According to ML-DFT (r2SCAN), a neutral Be vacancy in LiBe2AlSe4 (I-4) (Be-rich) has an E_f of 3.90 eV.